ML-r²SCAN predicts that amorphous B-P-Ta (26 at.% P and 24 at.% Ta, balance B) (remark: a learned potential made the glass) has a density of 8.21 g/cm³. ML-r²SCAN+rVV10 predicts that amorphous In87Sn7Al6 oxide (remark: a learned potential made the glass) has a density of 6.71 g/cm³. ML-r²SCAN+rVV10 predicts that amorphous hafnium silicon zirconium aluminum oxide (Hf0.61Si0.2Zr0.13Al0.06O1.97) (remark: a learned potential made the glass) has a density of 7.19 g/cm³. ML-r²SCAN+rVV10 gives amorphous aluminum silicon lithium oxide (Al0.47Si0.44Li0.09O1.63) (remark: a learned potential made the glass) a density of 2.57 g/cm³.